La2BaO4 (space group C2/m) by ML-HSE06, on the structure from r²SCAN+rVV10 -> electronic permittivity in HSE06 3.8